Properties predicted by machine learning for known or invented materials (not first-principles results):

- (10-10)-oriented CaLi2Te2 surface (space group P-3m1, no. 164), from the bulk band edges: ML-DFT (r2SCAN) IP 4.3 eV
- monolayer SnO/Cu(111): ML-r2SCAN+rVV10 energy per unit area to separate the interface into unrelaxed slabs 1.3 J m⁻²
- Zr3Si2 on 4H-SiC(0001): ML-r2SCAN with HSE06 band edges (remark: this method failed a lab check) E_c − E_F at the interface 1.0 eV
- Pnma GdScO3(001) on P-3m1 BaMg2Sb2(10-11): ML-r2SCAN+rVV10 with HSE06 band edges (remark: 4f levels left out) valence band offset ΔE_v (positive if lower in BaMg2Sb2) -2.9 eV